Estimated by a model fitted to DFT

formula & space group & case & functional & remark & result \\
\hline
θ-Al2O3 & C2/m & Sr on Al's site next to Ta on Al's site & ML-estimated HSE06 & shallow levels aren't counted & (+/0) level's depth below the conduction band minimum 2.01 eV \\
monoclinic HfZrO$_{4}$ & Pc, #7 & Li$_{Zr}$–Sr$_{Hf}$ pair, ordered alloy & surrogate HSE06 & shallow levels aren't counted & (0/−) level's depth below the conduction band minimum 4.49 eV \\
ferroelectric orthorhombic HfO$_{2}$ & - & Li$_{Hf}$–Sn$_{Hf}$ pair & ML-HSE06 & shallow levels aren't counted & (+/0) level's depth below the conduction band minimum 5.36 eV \\
wurtzite ZnO & P63mc & N on O's site next to interstitial Cl & ML-estimated HSE06 & shallow levels aren't counted & (+/0) level's depth below the conduction band minimum 1.82 eV \\
rocksalt MgO & - & P$_{Mg}$–Sc$_{Mg}$ pair & ML-predicted HSE06 & shallow levels aren't counted & (0/−) level's depth below the conduction band minimum 0.71 eV \\
wurtzite GaN & - & V$_{Ga}$–Be$_{i}$ pair & ML-predicted HSE06 & shallow levels aren't counted & (2+/+) level's depth below the conduction band minimum 3.18 eV \\
diamond cubic Si & Fd$\bar{3}$m, #227 & Cl$_{Si}$–Cu$_{i}$ pair & ML-predicted HSE06 & shallow levels aren't counted & (+/0) level's depth below the conduction band minimum 0.5 eV \\
zinc-blende SiGe & F-43m & C on Ge's site next to interstitial Cr, an ordered alloy & ML-estimated HSE06 & shallow levels aren't counted & (+/0) level's depth below the conduction band minimum 0.46 eV \\